# Estimates from a network trained on simulations (not simulated directly)

Calculations on ML MoSSe (S side down) contacted by CoSi₂(111) with ML-r2SCAN+rVV10 yield an unrelaxed interfacial cleavage energy of 0.41 J m⁻². With ML-r2SCAN+rVV10, we obtain for ML HfSe₂ contacted by Tl(101̄0) an unrelaxed interfacial cleavage energy of 0.48 J m⁻². With ML-r2SCAN+rVV10, we obtain for ML arsenene contacted by NiSi₂(111) an unrelaxed interfacial cleavage energy of 0.73 J m⁻². Calculations on ML α-In₂Se₃ (tetrahedral In down) contacted by Bi(0001) with ML-r2SCAN+rVV10 yield an unrelaxed interfacial cleavage energy of 0.24 J m⁻². Calculations on ML WSi₂N₄ contacted by Cu(111) with ML-r2SCAN+rVV10 yield an unrelaxed interfacial cleavage energy of 0.45 J m⁻². Calculations on ML SnSe₂ contacted by TaC(100) with ML-r2SCAN+rVV10 yield an unrelaxed interfacial cleavage energy of 1.24 J m⁻². Calculations on ML SnS contacted by Al(100) with ML-r2SCAN+rVV10 yield an unrelaxed interfacial cleavage energy of 0.50 J m⁻². Calculations on ML ZrS₂ contacted by PdTe₂ with ML-r2SCAN+rVV10 yield an unrelaxed interfacial cleavage energy of 0.26 J m⁻².